At the ML-r2SCAN+rVV10 level, the orthorhombic ZnGeN2 (010)/hexagonal MoS2 (0001) interface (remark: this method failed a lab check) shows a work of separation of 0.40 J/m².
According to ML-r2SCAN meta-GGA, TiMgSiAg2 (I-4m2) has a formation energy of -0.08 eV per atom.
According to ML-r2SCAN meta-GGA, ordered Hf2Al0.5Ga0.5(101) surface (I422) has a work function of 3.74 eV.
At the ML-r2SCAN+rVV10 level, the SiO2 (110) [I-42d]/SiO2 (100) [I-42d] interface (remark: this method failed a lab check) shows a work of separation of 3.46 J/m².
According to ML-r2SCAN meta-GGA, the (11-2) surface of Pt2InGa (P21/m) has a work function of 4.57 eV.
According to ML-HSE06 hybrid DFT, Ag4NiFe2SnO8 (P2/c) has an estimated band gap of 2.18 eV.
According to ML-HSE06 hybrid DFT, Cs2ThI6 (Fm-3m) has an estimated band gap of 3.91 eV.
According to ML-r2SCAN+rVV10, Lu2Te5O13 (P-1) has an estimated band gap of 3.33 eV.
At the ML-r2SCAN and r2SCAN+rVV10 level, CdScAsSe (R3m) shows an electronic permittivity of 9.7.
According to ML-r2SCAN meta-GGA, the (001) surface of ScPb5Sb (P4/mmm) has a work function of 3.96 eV.
At the ML-r2SCAN meta-GGA level, Y2CuGe3 (P6/mmm) shows a shear modulus of 60 GPa.
According to ML-HSE06 hybrid DFT, glassy Si0.49Sr0.43Ta0.08O1.294N0.211 (remark: a learned potential made the glass) has an estimated gap with tail states of 4.46 eV.
According to ML-r2SCAN meta-GGA, ordered Ti0.5Zr0.5PtBi (I-42d) (remark: without LO-TO splitting) has a highest zone-center phonon of 218 cm⁻¹.
According to ML-r2SCAN meta-GGA, crystalline MoWC2/HfSiO4 (remark: a learned potential made the glass) has a unrelaxed work of separation of 0.80 J/m².
According to ML-r2SCAN meta-GGA, La5Co2Ge (Immm) has a formation energy of -0.21 eV per atom.
At the ML-r2SCAN+rVV10 level, Ni4Ga3Sb (Im-3m) shows a formation energy of -0.20 eV per atom.